Formula, Space group, Theory, Workfunction [eV]
(102) Cu6RhNi surface, "Amm2, orthorhombic", ML-r2SCAN meta-GGA, 4.8